## Li3IrH6 (space group Im-3m), temperature: 300
ML-r2SCAN meta-GGA results
isotope-pure κph at T = 300 K, averaged over directions (BTE, r2SCAN): 2.94 W/mK

## CdBeS2 (space group Pna2_1, No. 33), lithium substitutional on cadmium (Li_Cd)
ML-r2SCAN with HSE06 band edges results
remark: further charges may be stable
(0/−1) acceptor level above the valence band: 0.50 eV

## Y12MgSc3Ir8 (space group P4/mmm)
ML-r2SCAN, quasi-harmonic to first order results
average linear CTE at 300 K (r2SCAN): 9.9 10⁻⁶/K

## BaRu2 (space group P6_3/mmc, No. 194)
ML-r2SCAN meta-GGA results
bulk resistivity at room temperature: 70 μΩ·cm

## As in Rh at 800 K
ML-r2SCAN meta-GGA results
free energy of grain boundary segregation: -0.84 eV

## TiFeAg5 (space group P4/mmm, No. 123)
ML-r2SCAN meta-GGA results
formation enthalpy: 0.16 eV/atom

## amorphous Ge12Ga20Se45S23
ML-r2SCAN+D3 results
remark: a learned potential made the glass
formation energy: -0.37 eV/atom

## P42/mnm CoF2(101) on I-42d CdSnP2(101)
ML-r2SCAN+rVV10 with HSE06 band edges results
valence band discontinuity ΔEv (positive if higher in CoF2): -1.93 eV

## Nb3Ge/AlGaN2 (10-10)
ML-r2SCAN with HSE06 band edges results
remark: this method failed a lab check
φBn: 1.78 eV

## Ca6MgCu22 (space group Fm-3m, No. 225)
ML-optB86b-vdW results
predicted bandgap energy: 0.00 eV

## amorphous Co85Fe10Cu5
ML-r2SCAN meta-GGA results
remark: a learned potential made the glass
material density: 8.75 g/cm³

## R-3m RbHoO2(10-14) on F-43m GaAs(110)
ML-r2SCAN+rVV10 with HSE06 band edges results
remark: 4f levels left out
valence band discontinuity ΔEv (positive if higher in RbHoO2): -1.69 eV